| Formula | Functional | Remark | Predicted Tauc bandgap E$_{g}$ [eV] |
|---|---|---|---|
| amorphous Al59Ge34P7 oxide | ML-r²SCAN with HSE06's shift | a learned potential made the glass; this method failed a lab check | 4.81 |
| a-Ge$_{0.49}$Te$_{0.41}$As$_{0.1}$ | ML-r²SCAN with HSE06's shift | a learned potential made the glass; this method failed a lab check | 0.35 |
| amorphous hafnium silicon aluminum oxynitride (Hf$_{0.7}$Si$_{0.21}$Al$_{0.09}$O$_{0.782}$N$_{0.782}$) | ML-r²SCAN with HSE06's shift | a learned potential made the glass; this method failed a lab check | 3.56 |
| a-Te$_{0.55}$Al$_{0.45}$O$_{x}$ | ML-r²SCAN with HSE06's shift | a learned potential made the glass; this method failed a lab check | 3.87 |
| amorphous Ca57Ba43 oxide | ML-r²SCAN with HSE06's shift | a learned potential made the glass; this method failed a lab check | 3.77 |
| amorphous Hf75Co16La9 oxide | ML-r²SCAN with HSE06's shift | a learned potential made the glass; this method failed a lab check | 4.55 |
| a-Hf$_{0.6}$Ti$_{0.27}$W$_{0.07}$Zr$_{0.06}$O$_{x}$ | ML-r²SCAN with HSE06's shift | a learned potential made the glass; this method failed a lab check | 4.16 |
| a-Zr$_{0.69}$Ta$_{0.17}$P$_{0.09}$La$_{0.05}$O$_{x}$ | ML-r²SCAN with HSE06's shift | a learned potential made the glass; this method failed a lab check | 5.02 |
| a-Si$_{0.64}$Pb$_{0.24}$Ge$_{0.12}$O$_{x}$ | ML-r²SCAN with HSE06's shift | a learned potential made the glass; this method failed a lab check | 4.77 |
| a-Te$_{0.51}$Ge$_{0.28}$Se$_{0.21}$ | ML-r²SCAN with HSE06's shift | a learned potential made the glass; this method failed a lab check | 0.77 |
| amorphous Zr46La25Si16Ti13 oxide | ML-r²SCAN with HSE06's shift | a learned potential made the glass; this method failed a lab check | 4.66 |
| a-Ta$_{0.78}$Sr$_{0.14}$Ca$_{0.08}$O$_{x}$ | ML-r²SCAN with HSE06's shift | a learned potential made the glass; this method failed a lab check | 4.76 |